ML estimates.

ML-r2SCAN run on Rb2ZnSnS4 (space group I-4) finished: average electron effective mass = 0.4 m_e